Sb (0001)/W2C (101) by ML-r2SCAN+rVV10 (remark: this method failed a lab check) → work of separation 1.80 J/m²
Hf2V2N [#129] by ML-DFT (r2SCAN) → energy of formation -0.83 eV per atom
MgIn4Sb4Te [#160], Vac_In, optimal growth conditions for forming the defect by ML-r2SCAN+rVV10 with HSE06 band edges (remark: further charges may be stable) → formation energy with Fermi level in mid gap 2.03 eV
LaAgCdAs2 [P3m1] by ML-DFT (r2SCAN) → mean lattice thermal conductivity with one isotope of each element at 300 K by the Boltzmann equation in r2SCAN 1.62 W/(m K)
V2Fe(SiO4)3 [Cm] by ML-r2SCAN+U (remark: without LO-TO splitting) → top optical phonon 1155 cm⁻¹
Pt host with Os solute at T = 800 K by ML-DFT (r2SCAN) → free energy of segregation to grain boundaries 0.02 eV
VPd2/ZnO (10-10) Schottky junction by ML-r2SCAN with HSE06 band edges (remark: this method failed a lab check) → electron barrier -0.15 eV
ordered Ba0.75Sr0.25O [#65] by ML-hybrid DFT (HSE06) → predicted band gap 3.38 eV
SnMo2O8 [C2/c], (11-1) surface by ML-DFT (r2SCAN) → surface energy 0.45 J/m²
a-Zr0.8Y0.2O1.9 in contact with GaN by ML-r2SCAN with hybrid band edges (remark: a learned potential made the glass; this method failed a lab check) → electron barrier 1.37 eV
Rh5CuTi6 [#65] by ML-DFT (r2SCAN) → plasma frequency 3.77 eV
SrYGa4AgS9 [#147] by ML-hybrid DFT (HSE06) → predicted band gap 2.81 eV
Sr2PdHfO6 [P21] by ML-DFT (PBEsol) → bulk modulus 165 GPa
ordered In0.75Al0.25P [#215], P_In by ML-r2SCAN with HSE06 band edges (remark: further charges may be stable) → transition level above valence band (+1/0) 1.29 eV
ZrRh2Zn [#225] by ML-DFT (r2SCAN) → resistivity at 300 K 9.5 μΩ cm
Ba3Au2In [#123], In–Ba antisite pair, charge: 0 by ML-DFT (r2SCAN) → energy to exchange two nearby atoms 1.56 eV
a-ZnO-Ga2O3-Al2O3-ZrO2 (molar ratio 66.7:18.6:9.6:5.1) by ML-DFT (r2SCAN) (remark: a learned potential made the glass) → static dielectric constant 11.9
AgTi on top of a-HfO2 by ML-DFT (r2SCAN) (remark: a learned potential made the glass; this method failed a lab check) → effective work function 3.63 eV
CaNdNiTaO6 [#7] by ML-r2SCAN+U (remark: 4f levels left out) → predicted band gap 4.13 eV
LaY3Ga4 [#123], neutral Vac_Y, Y-rich by ML-DFT (r2SCAN) → defect formation energy 1.88 eV
interface of Zn0.625Cd0.375S0.625Se0.375 with Ge0.9375Si0.0625 on a (110) Si substrate by ML-HSE06+SOC (remark: this method failed a lab check) → electron barrier from the first layer into the second 0.07 eV
amorphous SiO2/HfO2 gate stack with 75% Ag–25% Ca oxide dipole layer by ML-DFT (r2SCAN) (remark: a learned potential made the glass; this method failed a lab check; the HfO2 is largely crystalline) → threshold shift -0.977 V
BeSnAsP [#24] by ML-r2SCAN, quasi-harmonic to first order → mean linear thermal expansion at 300 K by r2SCAN 6.0 10⁻⁶/K
a-Al0.53Si0.47O1.28N0.3 by ML-r2SCAN with HSE06's shift (remark: a learned potential made the glass; this method failed a lab check) → predicted Tauc gap 5.61 eV
Sr6Au2CO [#14] by ML-DFT (r2SCAN) → energy of formation -0.86 eV per atom
BaSiH4 [Pnma] by ML-DFT (r2SCAN) → energy of formation -0.36 eV per atom
SnO2 (110) [P4_2/mnm] on an Y2Ti2O7 (100) [Fd-3m] substrate by ML-r2SCAN+rVV10 (remark: this method failed a lab check) → work of separation 1.64 J/m²
(01-12) BaNiGe2 surface [#166] by ML-DFT (r2SCAN) → surface energy 0.73 J/m²
Li2MgF4 [I-43m] by ML-DFT (r2SCAN) → bulk modulus 58 GPa
BeS (110) [F-43m] on a Dy2O3 (110) [Ia-3] substrate by ML-r2SCAN+rVV10 (remark: this method failed a lab check) → work of separation 1.80 J/m²
GaSb/In0.0625Al0.9375As on GaAs(001) by ML-HSE06+SOC (remark: this method failed a lab check) → electron barrier from the first layer into the second -0.05 eV
Rb4PuUTa2O12 [Fm-3m] by ML-r2SCAN+U → mean electron mass 8.7 electron masses